Neural-network predictions for materials that may not exist (not simulated directly)

Q: What does ML-HSE06 give for BiZn3Sr3 (space group No. 176)?
A: The estimated band gap is 0.00 eV.